Approximate values from a learned model (not first-principles results):

chalcopyrite MgGeAs2 (001)/rhombohedral MgTiO3 (10-14)
functional: ML-r2SCAN+rVV10 with HSE06 band edges
valence band offset (MgGeAs2 relative to MgTiO3): 3.79 eV

ScSbS3 in R-3m, Sc vacancy
functional: ML-DD-RSH-CAM
remark: further charges may be stable
trap level E_t − E_v (0/−): 0.14 eV